Approximate values from a learned model for real and hypothetical materials (not simulated directly):

* Ca2SrIn2O6 (I4/mmm): ML-DFT (r2SCAN) valence-band hole effective mass within the ab plane 0.7 m_e
* SrPbHf2O6 (R3): ML-DFT (r2SCAN) valence-band hole effective mass within the ab plane 2.4 m_e
* CsCuMnSe$_2$ (I$\bar{4}$m2): ML-DFT (r2SCAN) valence-band hole effective mass within the ab plane 1.1 m_e
* La$_2$KCuO$_2$Se$_2$ (P$\bar{4}$m2): ML-DFT (r2SCAN) valence-band hole effective mass within the ab plane 0.8 m_e